These calculated values have been blurred a little, so none is exact

According to approximate HSE06, titanium replacing a silicon atom beside aluminum in place of one silicon atom in 4H-SiC has a complex binding energy with E_F at the conduction band's bottom of 0.19 eV.